# ML estimates for possibly hypothetical materials

At the ML-r2SCAN level, Ti2AlN on AlAs(110) shows an interfacial energy γ of 0.19 J/m2. According to ML-r2SCAN, ZrGe2 on CdTe(001) has an interfacial energy γ of 0.19 J/m2. According to ML-r2SCAN, gallium nitride (10-10) covered by nickel diarsenide has an interfacial energy γ of 1.83 J/m2. According to ML-r2SCAN, SiGe (100) covered by TaPd3 has an interfacial energy γ of 0.16 J/m2. At the ML-r2SCAN level, Sc3Si5 on In2AsP(110) shows an interfacial energy γ of 0.14 J/m2. According to ML-r2SCAN, β-Ga2O3 (010) covered by Hf2Ga has an interfacial energy γ of -1.59 J/m2. According to ML-r2SCAN, zinc selenide (110) covered by VNi2Ga has an interfacial energy γ of 0.86 J/m2. According to ML-r2SCAN, aluminum nitride (000-1) covered by yttrium monoselenide has an interfacial energy γ of 1.26 J/m2.